Values estimated by a neural network for possibly hypothetical materials:

Sr2MnB2O6 (space group No. 12) by ML-r2SCAN+U → longitudinal sound speed 6.18 km/s